* Cu2Ga2Te3O in C2: ML-r2SCAN+rVV10 (remark: without LO-TO splitting) highest optical phonon frequency at Γ 459 cm⁻¹
* 3C-SiC covered by Ga0.6Si0.4O1.24N0.31: ML-r2SCAN with hybrid band edges (remark: a learned potential made the glass; this method failed a lab check) electron barrier height 1.1 eV
* FeRh3O4F4 in R-3, Te incorporated on the F sublattice: ML-DFT-HSE06 (remark: further charges may be stable) (1+/0) level relative to the valence band maximum 1.0 eV
* Tb16Zr7TiSe40 in Pnma: ML-DFT-r2SCAN B_0 72 GPa
* Be4Si2PN7 in C2, (101) surface: ML-r2SCAN+rVV10 valence band maximum below the vacuum level 5.9 eV
* CsNiF3 in Pm-3m, (110) surface, from the bulk band edges: ML-DFT-HSE06 valence band maximum below the vacuum level 8.8 eV
* SmGaSi in P63/mmc: ML-DFT-r2SCAN bulk resistivity at room temperature 30 μΩ cm
* In3ScP4 in P-43m, neutral In vacancy defect, In-rich: ML-DFT-r2SCAN energy of formation 4.5 eV